Estimates, from a fitted model

For each compound: ML-estimated average volume per atom [Å³]; ML-estimated shear modulus [GPa]; ML-estimated melting point T_m [K]; ML-estimated Debye temperature Θ_D [kelvins]
Ag<sub>5</sub>ClF<sub>5</sub> | 15.74 10.3 690 170
RbCr<sub>3</sub>Ge<sub>3</sub>Ru<sub>3</sub>Pb | 18.17 45.6 1400 260
cesium lithium gallium arsenide (Cs<sub>2</sub>LiGaAs<sub>2</sub>) | 29.2 15.9 1000 194
Mn<sub>2</sub>Tb<sub>3</sub>Sb<sub>3</sub>O<sub>14</sub> | 12.50 81 1900 466
SrMg<sub>6</sub>Al<sub>0.24</sub>Ga<sub>5.76</sub>Se<sub>16</sub> | 24.3 20.3 1200 234
potassium ruthenium oxide (KRu<sub>2</sub>O<sub>6</sub>) | 14.35 37.7 1200 320
yttrium molybdenum selenide (Y<sub>2</sub>Mo<sub>2</sub>Se<sub>9</sub>) | 25.2 17.5 1300 192
rubidium tin chloride (RbSn<sub>2</sub>Cl<sub>5</sub>) | 29.2 9.0 570 165
As<sub>2</sub>CsH<sub>2</sub>InO<sub>8</sub> | 14.45 20.6 1100 283
intermetallic Ce<sub>6</sub>In<sub>23</sub>Pt<sub>12</sub> | 21.7 43.6 1400 218
cerium manganese zinc sulfide (Ce<sub>2</sub>MnZnS<sub>5</sub>) | 21.4 31.3 1600 276
PrAu5BrO11 | 15.37 28.3 1100 225
intermetallic SrAu<sub>3</sub>Sn<sub>3</sub> | 23.5 21.0 940 169
CsZnSO<sub>4</sub>F | 16.25 18.5 940 275
Sm<sub>2</sub>SeOF<sub>2</sub> | 17.10 51 1900 321
orthorhombic Na<sub>3</sub>NiPHIO<sub>5</sub> [#62] | 14.82 20.7 1100 327
CsTcNBrO<sub>4</sub> | 21.5 7.5 640 158
intermetallic ZnCo | 12.38 61 1300 401
SnH7Br3N2O2 | 13.81 8.8 490 214
KIn<sub>3</sub>P<sub>2</sub>S<sub>10</sub> | 24.5 13.7 1000 223
K<sub>6</sub>Tl<sub>2</sub>Sb<sub>2.25</sub>N<sub>0.75</sub> | 35.2 8.9 820 151
K₀.₁Na₀.₉SmP₂S₆ | 22.2 16.7 1100 245
Cs<sub>2</sub>ZnSb<sub>4</sub>S<sub>8</sub> | 28.3 11.9 880 177
orthorhombic HCBr<sub>3</sub> [#62] | 24.2 4.23 270 128